AlGe2As3O10 (space group Pbcn), neutral As vacancy, As-rich by ML-r2SCAN -> defect formation energy 5.09 eV